These calculated values have been blurred a little, so none is exact.

Property: energy of segregation from the bulk; system: As for Si in plane 4 (site 4, with 4 Si as neighbours) at a contact of amorphous Ti0.50Si0.50 on Si, sample 14; approximate r2SCAN (Ansatz, on VASP's structure) value: about -0.30 eV.
Applied to the tin impurity occupying silicon site 1 in plane 4, surrounded by 4 Si, at an amorphous Ti0.50Si0.50 contact on silicon (sample 14), approximate r2SCAN (Ansatz, unrelaxed, k points: 2, spin orbit: False) gives the energy of segregation from the bulk as 0.01 eV.
In this work, the energy of segregation from the bulk for Ga substituting for Ge in plane 1 at the interface of amorphous Ti0.33(Si,Ge)0.67 on Si0.5Ge0.5 (site 3, with 1 Ti, 2 Ge and 1 Si neighbors, sample 2) at the approximate r2SCAN (Ansatz, on VASP's structure) level is 0.0 eV.
Approximate r2SCAN (Ansatz, unrelaxed) | the B dopant occupying void site 3, surrounded by 1 Ti, 2 Ge and 1 Si atoms, in the film of amorphous-Ti0.50(Si,Ge)0.50-on-Si0.5Ge0.5 contact sample 4 | energy of segregation from the bulk | about 0.5 eV
Estimated energy of segregation from the bulk for In for Si in plane 4 (site 4, with 4 Si as neighbours) at a contact of amorphous Mo0.33Si0.67 on Si, sample 4 (approximate r2SCAN (VASP, relaxed, spin orbit: False)): -0.31 eV.
Entry for the antimony impurity occupying silicon site 4 in plane 3, surrounded by 4 Si, at an amorphous Ti0.50Si0.50 contact on silicon (sample 14): approximate HSE06 (VASP, unrelaxed, k points: 2, spin orbit: False) energy of segregation from the bulk = -0.64 eV.
Within approximate r2SCAN (VASP, relaxed), the energy of segregation from the bulk for As substituting for Ge in plane 1 at the interface of amorphous Ti0.33(Si,Ge)0.67 on Si0.5Ge0.5 (site 4, with 2 Ti, 1 Ge and 2 Si neighbors, sample 4) comes to -0.7 eV.
In this work, the energy of segregation from the bulk for Sb_i in the a-Ti0.50Si0.50 layer of a contact to Si (site 1, coordination 1 Ti + 8 Si, sample 1) at the approximate r2SCAN (VASP, relaxed, spin orbit: False) level is -0.18 eV.
Estimated energy of segregation from the bulk for the selenium dopant replacing silicon at site 1 of atomic plane 4 (coordinated by 4 Si) at the interface between silicon and amorphous Ti0.50Si0.50, wide sample 1 (approximate HSE06 + spin-orbit coupling): about -1.68 eV.
